Machine-learning estimates, not calculations

- tetragonal HfH2(101)/cubic K2Te(111): surrogate r2SCAN+rVV10 (remark: this method failed a lab check: work of separation) work of separation per unit area 0.35 J m-2
- Fm-3m HfB12(110) on R-3c NdAlO3(10-14): surrogate r2SCAN+rVV10 (remark: this method failed a lab check: work of separation) work of separation per unit area 2.66 J m-2
- Im-3m Nb(110) on Pm-3n Nb3Ge(111): surrogate r2SCAN+rVV10 work of separation per unit area 3.89 J m-2
- cubic NiAl(110)/hexagonal CdS(10-10): surrogate r2SCAN+rVV10 (remark: this method failed a lab check: work of separation) work of separation per unit area 1.17 J m-2